Estimates, from a fitted model

Among its properties, Al8 Nd1 V4 has an ML-estimated elastic constant C12 of 52 GPa.
Does anyone have the ML-estimated band gap of Al1 Cl6 K2 Na1 handy?
It's 6.9 eV.